According to ML-r2SCAN, orthorhombic Ca$_{3}$Mg$_{5}$ (Cmmm, no. 65) has a T$_{Debye}$ of 328 K.
At the ML-r2SCAN level, monoclinic Cs$_{2}$MgSiSe$_{3}$S (Cm, no. 8) shows a largest energy harvesting figure of merit e$_{31}$,f²/ε of 0.37 GPa.
At the ML-r2SCAN level, trigonal Pb$_{2}$(BO$_{3}$)I (P321, no. 150) shows a magnitude of the hydrostatic piezoelectric strain constant of 0.08 pC/N.
At the ML-r2SCAN level, Y4Pd3Au (Pmm2) shows a lowest plasmon energy of 11.6 eV.
According to ML-r2SCAN shifted to the HSE06 gap, tetragonal Ag$_{6}$CuF$_{8}$ (I4/mmm, no. 139) has a coefficient of direct absorption for 589 nm light of 0.0 per μm.
At the ML-r2SCAN level, trigonal AgFe$_{2}$Se$_{3}$ (P$\bar{3}$m1, no. 164) shows a negative ratio of transverse to axial strain of 0.358.
According to ML-r2SCAN, Sr2CoPtPb (P4/mmm) has a g(E$_{F}$) of 0.363 per eV per atom.
According to ML-r2SCAN+rVV10, tetragonal Sc$_{9}$Te$_{8}$As$_{3}$ (P4/mmm, no. 123) has a longitudinal speed of sound of 4.66 km s⁻¹.
At the ML-r2SCAN level, trigonal Ba$_{2}$MgLa$_{6}$ (P$\bar{3}$m1, no. 164) shows a figure of merit ρ$_{0λ}$ of 29.7 ×10⁻¹⁶ Ω m².
At the ML-r2SCAN level, K2Pt8Ir (R-3m) shows a Young's modulus of 156 GPa.
At the ML-r2SCAN+rVV10 level, monoclinic MnPt$_{2}$Se$_{6}$ (C2/m, no. 12) shows an elastic modulus c$_{33}$ of 95 GPa.
At the ML-r2SCAN level, Al3NiGe3Mo9 (P3m1) shows a largest site-resolved magnetic moment of 0.66 Bohr magnetons.